Calculated results with some random noise added

Compound & Space group & Case & Theory & Remark & Result \\
\hline
wurtzite GaN & P63mc & C on Ga's site next to Sc on Ga's site & approximate HSE06 & - & transition level above valence band (+2/+1) 0.15 eV \\
α-quartz SiO2 & - & nearest-neighbor pair of an extra, interstitial oxygen atom and phosphorus replacing a silicon atom & approximate HSE06 & - & +1/0 thermodynamic level (from VBM) 3.27 eV \\
4H-SiC & - & P_C-C_i complex & approximate HSE06 & P_C–C_i(+3) has rearranged away from the named sites & +3/+2 ionization level above the VBM 0.42 eV \\
Hf0.5Zr0.5O2 in hafnia's polar orthorhombic form, with Hf and Zr in alternate (001) planes & - & titanium on the hafnium site & approximate HSE06 & - & E(-1/-2) − E_VBM 5.19 eV \\
polar orthorhombic HfO2 & - & Zr at a Hf site paired with a V_O vacancy & approximate HSE06 & - & transition level above valence band (+1/0) 4.18 eV \\
α-Al2O3 & - & Ca_Al-V_O pair & approximate HSE06 & at or just beyond a band edge in HSE06 & -1/-2 level, VBM-referenced 7.8 eV \\
InGaZnO4 & P2/m & nearest-neighbour configuration of Zn at a site normally held by Ga and a single W atom replacing In, an ordered alloy & approximate HSE06 & - & ε(+1/0) referenced to the valence band edge 3.14 eV \\
baddeleyite (ZrO2) & - & nearest-neighbor pair of a V_O vacancy and germanium in place of one zirconium atom & approximate HSE06 & - & transition level above valence band (-1/-2) 4.21 eV \\
rhombohedral LaAlO3 & - & Sr on La's site next to a vacancy of La & approximate HSE06 & Sr_La–v_La(+1) has rearranged away from the named sites; the host may rearrange around Sr_La–v_La(+1); a lower state of Sr_La–v_La(+1) may be missing; Sr_La–v_La(0) has rearranged away from the named sites; the host may rearrange around Sr_La–v_La(0) & E(+1/0) − E_VBM 0.93 eV \\
β-Ga2O3 & - & complex of aluminum on the gallium site and titanium at a gallium site & approximate HSE06 & - & location of ε(+1/0) above the valence band edge 3.35 eV \\
zinc-blende GaAs & F-43m & complex of a missing arsenic atom and a vacant gallium site & approximate HSE06 & - & transition level for 0/-2 relative to the VBM 0.52 eV \\
rock-salt MgO & - & Ga on Mg's site next to Ti on Mg's site & approximate HSE06 & - & +1/-1 level, VBM-referenced 5.77 eV \\